La₃OsN₄ (Immm) by ML-r2SCAN meta-GGA => P-wave velocity VP 5.42 km s⁻¹
SrRuIr2Ga4 (R-3m) by ML-r2SCAN meta-GGA => P-wave velocity VP 4.29 km s⁻¹
Mg₂Zn₃Al₆ (P6̄2m) by ML-r2SCAN meta-GGA => P-wave velocity VP 5.55 km s⁻¹
Ca2Zn3Ga (Cm) by ML-r2SCAN meta-GGA => P-wave velocity VP 4.58 km s⁻¹
C₈H₁₆CoN₈Pt (P1̄) by ML-r2SCAN+rVV10 => P-wave velocity VP 3.30 km s⁻¹
CaDy₂PtO₆ (P2₁/c) by ML-r2SCAN meta-GGA => P-wave velocity VP 5.26 km s⁻¹
Ti₃GaAl₂ (Cmmm) by ML-r2SCAN meta-GGA => P-wave velocity VP 7.01 km s⁻¹
P8Th9 (R-3m) by ML-r2SCAN+rVV10 => P-wave velocity VP 4.44 km s⁻¹
Mo3W5 (Im-3m) by ML-r2SCAN meta-GGA => P-wave velocity VP 5.64 km s⁻¹
CuZnLu₄S₈ (F4̄3m) by ML-r2SCAN meta-GGA => P-wave velocity VP 4.39 km s⁻¹
La2MoRuC3 (Cm) by ML-r2SCAN meta-GGA => P-wave velocity VP 5.35 km s⁻¹
Hf₇Rh₂B₁₁ (P3̄m1) by ML-r2SCAN meta-GGA => P-wave velocity VP 6.33 km s⁻¹
Cu₂WZn (P4/mmm) by ML-r2SCAN meta-GGA => P-wave velocity VP 4.79 km s⁻¹
CrNi₅Al₆ (Cmmm) by ML-r2SCAN meta-GGA => P-wave velocity VP 6.76 km s⁻¹
Y₂GeTe (R3̄m) by ML-r2SCAN+rVV10 => P-wave velocity VP 4.66 km s⁻¹
TiNi₄Pt₃ (C2/m) by ML-r2SCAN meta-GGA => P-wave velocity VP 5.00 km s⁻¹
SrFeBiAs₂ (P4mm) by ML-r2SCAN meta-GGA => P-wave velocity VP 3.28 km s⁻¹
AgHfS₂ (P2₁/c) by ML-r2SCAN meta-GGA => P-wave velocity VP 4.08 km s⁻¹
Sr2ZnHfS5 (Cmc21) by ML-r2SCAN+rVV10 => P-wave velocity VP 4.42 km s⁻¹
Zr₂Rh₄Pd₂P (I4/mmm) by ML-r2SCAN meta-GGA => P-wave velocity VP 5.35 km s⁻¹
La2Ag5Ga3 (P-4m2) by ML-r2SCAN meta-GGA => P-wave velocity VP 3.64 km s⁻¹
LaMg₈Pd₄ (I4/mmm) by ML-r2SCAN meta-GGA => P-wave velocity VP 4.59 km s⁻¹
Li4Si7CN12 (P-3) by ML-r2SCAN meta-GGA => P-wave velocity VP 10.16 km s⁻¹
Ti₃Co₂S₃ (I222) by ML-r2SCAN meta-GGA => P-wave velocity VP 6.99 km s⁻¹